{"compound": "NiPt", "space_group": "I41/amd", "system": "(001) surface", "method": "ML-RPBE", "RPBE-calculated oxygen adsorption energy ΔE_O* [eV]": 1.11}
{"compound": "Cd(0001)–Al₂SiO₅(001) interface", "method": "ML-r2SCAN+rVV10", "remark": "this method failed a lab check", "work of separation [J/m²]": 0.59}
{"compound": "KCdH₉C₂O₁₀", "space_group": "P1̄, no. 2", "method": "ML-r2SCAN", "average electron effective mass [m₀]": 0.62}
{"compound": "O₁₆PtZr₇", "space_group": "P1, no. 1", "method": "ML-r2SCAN", "predicted energy gap [eV]": 2.59}